monolayer bismuth telluride supported on rhenium (10-10) was studied in ML-r²SCAN+rVV10, where its unrelaxed separation energy per unit area equals 3.25 J/m².
Within ML-r²SCAN+rVV10, monolayer phosphorene on Cr(110) is found to have an unrelaxed separation energy per unit area of 5.05 J/m².
Within ML-r²SCAN+rVV10, monolayer molybdenum diselenide supported on ruthenium dioxide (110) is found to have an unrelaxed separation energy per unit area of 0.42 J/m².
monolayer molybdenum disulfide supported on niobium diselenide was studied in ML-r²SCAN+rVV10, where its unrelaxed separation energy per unit area equals 0.30 J/m².
monolayer bismuth selenide supported on iridium ditelluride was studied in ML-r²SCAN+rVV10, where its unrelaxed separation energy per unit area equals 0.29 J/m².
Within ML-r²SCAN+rVV10, monolayer PdS2 on Mo(100) is found to have an unrelaxed separation energy per unit area of 5.85 J/m².
monolayer MoSSe (Se side down) supported on vanadium ditelluride was studied in ML-r²SCAN+rVV10, where its unrelaxed separation energy per unit area equals 0.30 J/m².
Within ML-r²SCAN+rVV10, monolayer h-BN on 1T-TaS2 is found to have an unrelaxed separation energy per unit area of 0.28 J/m².